Machine-learning estimates, not calculations

At the surrogate r²SCAN+rVV10 level, tetragonal ZrSiS(001) with a hcp Er(10-10) overlayer shows an ideal work of separation of 2.1 J m⁻².
According to surrogate r²SCAN+rVV10, Fd-3m LaRh2(111) on P2/c InTaO4(010) (remark: this method failed a lab check: work of separation) has an ideal work of separation of 2.2 J m⁻².